Estimates for ideal, clean interfaces

According to estimated r²SCAN+rVV10, Cmcm Nb2B3(010) on P21/m MoTe2(001) has a W_sep of 1.83 J/m². According to estimated r²SCAN+rVV10, orthorhombic RuB₂(001) grown on orthorhombic BaBr₂(001) (remark: this method failed a lab check: work of separation) has a W_sep of 0.88 J/m².